Properties predicted by machine learning:

We ran ML-r²SCAN on paired Ta-on-N and N-on-Ta antisites in cubic Ta3N4 in I-43d (charge: 0) and found that its energy to exchange two nearby atoms is 9.73 eV.
When paired Mg-on-Ge and Ge-on-Mg antisites in monoclinic Mg6Ge5 in C2/m (charge: 0) is calculated with ML-r²SCAN, the energy to exchange two nearby atoms is 1.14 eV.